Estimates, from a fitted model

Columns: ML-estimated Debye temperature [kelvin]; ML-estimated shear modulus [GPa]; ML-estimated highest optical mode frequency [cm⁻¹]; ML-estimated formation enthalpy [eV per atom]; ML-estimated melting temperature T_m [K]
Mn2HO10 is 243 8.8 1700 -0.74 350
SiMo is 598 131 450 -0.42 2253
RuPtC2 is 386 105 1000 0.17 1607
CrSnS3 is 272 26.4 370 -0.72 1199
Sr3IrRhS6 is 264 32.2 370 -1.4 1583
Ba0.95Ag0.05PtGe3 is 279 42.0 220 -0.64 1390
NdAs1.9Co1.71N0.1 is 309 57 320 -0.8 1593
La0.5Sr0.5Cu0.97Si2 is 415 56 390 -0.54 1556
PdSTe is 216 20.8 320 -0.29 985
Fe2MnSi0.76Al0.24 is 553 119 390 -0.26 1693
In0.6O0.4 is 256 30.0 450 -1.2 997
Cr20Sn4S is 433 80 350 -0.02 1589
Sr4Si20Au3 is 363 44.4 460 -0.29 1291
CeSn2Ge is 229 31.8 180 -0.60 1350
C8H4F2ICsO is 178 4.56 3100 -0.45 596
As0.1Os0.9 (Fm-3m) is 391 195 250 -0.01 2800
HoAuSi is 302 56 300 -0.8 1784
YGeTe3 is 176 15.5 270 -0.8 1205
TaAgSe5 is 171 15.9 280 -0.46 1009
LaCo2As2C is 362 67 590 -0.58 1526
BaCu2P2 is 307 36.8 300 -0.66 1408
TiPd2Sb is 203 32.0 200 -0.68 1572
Co6Ni6C is 425 79 460 0.00 1374
Re6Mo2I7 is 140 16.7 270 -0.14 1259